Every entry in this file is a machine-learned estimate of what the listed functional would return, not a calculated or measured result. Some random noise has been added.

Result for a film of Rh (001) on B-ended NbB2 (0001) with H at 0.44 monolayer coverage at the interface (remark: this method has passed no lab check, and failed one on pairs that react), ML-r2SCAN+rVV10 level, relaxed adhesion energy (work per area to split the interface, minimized over which surface keeps the impurity): about 4.4 J m-2.
If ML-HSE06 is used for substitutional Li on the Sn site next to substitutional Nb on the Sn site in α-tin monoxide, the resulting binding energy (positive if they attract) (between neutral defects) is about 1.42 eV.
The ML-HSE06 result for the binding energy (neutral defects, positive if bound) of As on Ge's site next to Hf on Ge's site in diamond-cubic Ge (Fd-3m) is 1.2 eV.
Going by ML-HSE06, the complex binding energy for neutral defects (> 0 is attractive) for a P-on-O substitution paired with interstitial Pd in anatase (titanium(IV) oxide) should be 2.7 eV.
Our ML-HSE06 estimate of the binding energy (positive if they attract) (between neutral defects) for the Li–Co complex (Li_Ga–Coᵢ) in zinc-blende gallium monoarsenide (F-43m) is about 1.7 eV.
In this work, the binding energy (positive if they attract) (between neutral defects) for Ag on Ge's site next to Na on Si's site in zinc-blende SiGe (F-43m, an ordered alloy) at the ML-HSE06 level is about 1.6 eV.
For La on Ga's site next to Sn on Ga's site in zinc-blende GaAs (F-43m), the binding energy Eb (energy cost of separating the pair) for neutral pair from neutral constituents expected from ML-HSE06 is about 0.25 eV.
Note that the ML-HSE06 incremental binding energy (separate cluster and interstitial minus the combined complex, all neutral) for interstitial Al bound to a dopant-vacancy complex of composition MgV in Ge is 3.0 eV.
The ML-HSE06 value of the binding energy for neutral defects (positive means attraction) for a pair made of a Cu interstitial defect and substitutional Si on the O site in cubic yttrium oxide (#206) is about 3.91 eV.
When interstitial Ru at the buried interface of PtSi (MnP type)-covered SiGe (110) (remark: an idealized interface) is treated with ML-r2SCAN, the interface segregation energy (referenced to the dopant inside the semiconductor, negative if the best interface site attracts it) is -1.30 eV.
For reference, the ML-HSE06 complex binding energy for neutral defects (energy cost of separating the pair) for C on O's site next to Pd on Hf's site in HfZrO4 (Pc, an ordered alloy) is 3.10 eV.
[ML-HSE06] The binding energy (neutral defects, energy cost of separating the pair) for Al_Ge–Ta_i in germanium is about 1.3 eV.
As for H on Ge's site next to Se on Si's site in zinc-blende SiGe (F-43m, an ordered alloy), the complex binding energy for neutral defects (isolated defects minus complex) with ML-HSE06 comes out at 2.79 eV.
For a Ti substitutional adjacent to a Mo substitutional in diamond-cubic Ge (Fd$\bar{3}$m), the pairing energy for neutral defects (> 0 is attractive) expected from ML-HSE06 is 0.6 eV.
